* La2Si2O7(011)/InP(110): ML-r2SCAN+rVV10 with HSE06 band edges ΔE_v (La2Si2O7 relative to InP) -2.17 eV
* Cu3TaTe4(110)/YScO3(100): ML-r2SCAN+rVV10 with HSE06 band edges ΔE_v (Cu3TaTe4 relative to YScO3) 2.56 eV